Estimates, from a fitted model

Columns: ML-estimated photoelectric work function [eV]; ML-estimated bulk modulus K [GPa]; ML-estimated formation enthalpy [eV/atom]; ML-estimated Young's modulus [GPa]; ML-estimated thermal conductivity [W/(cm K)]
MgSb is 4.37 42 -0.37 58 0.0290
MnPbS2 is 4.39 49 -0.74 64 0.0114
CdI is 4.67 20 -0.51 23 0.0074
AlInTe3Ga4Se6 is 5.24 31 -0.71 44 0.0102
Sb4CdSe7 is 5.29 40 -0.31 44 0.0074
Sm0.46Nd0.54B6 (space group Pm-3m) is 3.02 170 -0.48 270 0.53
Sr9EuSn9Au24 is 3.78 72 -0.60 59 0.135
Nb2GeS4 is 4.69 78 -1.05 110 0.0496
Sn2NCl5 is 5.21 17 -0.89 25 0.0122
La0.42Fe0.58B6 is 3.89 210 -0.36 410 0.331
La0.8Ca0.2B6 is 2.64 170 -0.50 300 0.65
PbBi0.8Sb1.2Te4 is 5.08 40 -0.21 51 0.0092
fluorine (F) is 6.54 4.0 -0.22 9 0.0233
Sc3Rh2S8 is 5.04 79 -1.50 100 0.0385
P0.99Se0.01 is 4.44 23 -0.03 46 0.157
La0.87Ca0.13B6 is 2.66 170 -0.52 290 0.73